Q: What does ML-r2SCAN meta-GGA give for YMn2Ge9 (yttrium manganese germanide) in P6/mmm?
A: The reflectance (450 nm) is 60.4 %.

Q: What does ML-r2SCAN meta-GGA give for Mg3Cu2AgF12 (magnesium copper silver fluoride) in P-1 (calculated at 300 K)?
A: The median speed (heat carriers) is 2.61 km/s.

Task: estimate the ML-r2SCAN meta-GGA result for intermetallic SrYMgPt2 in I-4m2.
Answer: states at the Fermi level 0.454 per eV per atom

Task: estimate the ML-r2SCAN meta-GGA result for intermetallic Ti3Ni4Al2 in I4/mmm.
Answer: elastic constant (C13) 139 GPa